Machine-learning estimates, not calculations

{"compound": "α-quartz SiO2", "system": "O_i defect and substitutional Mg on the Si site on neighbouring sites", "method": "ML-estimated HSE06", "remark": "shallow levels aren't counted", "E(+2/+1) − E_VBM [eV]": 0.98}
{"compound": "monoclinic HfO2", "system": "complex of a H atom at an interstitial site and an extra, interstitial Mn atom", "method": "ML-HSE06", "remark": "shallow levels aren't counted", "+2/+1 charge-state transition energy above the VBM [eV]": 3.12}
{"compound": "InGaZnO4", "space_group": "P2/m", "system": "substitutional tellurium on the oxygen sublattice beside an arsenic atom occupying a zinc site, an ordered alloy", "method": "estimated HSE06", "remark": "shallow levels aren't counted", "ε(+3/+2) − E_V [eV]": 1.72}
{"compound": "4H-SiC", "space_group": "P63mc", "system": "Ag on Si's site next to Be on Si's site", "method": "ML-estimated HSE06", "remark": "shallow levels aren't counted", "E(-2/-3) − E_VBM [eV]": 1.84}